Estimates for ideal, clean interfaces

## tetragonal TiAl(001) on an orthorhombic TiSi(210) substrate
estimated r2SCAN+rVV10 results
ideal work of separation: 3.95 J/m2

## P63/mmc Os(10-11) on R-3 CaPdF6(01-12)
estimated r2SCAN+rVV10 results
remark: this method failed a lab check: work of separation
ideal work of separation: 3.13 J/m2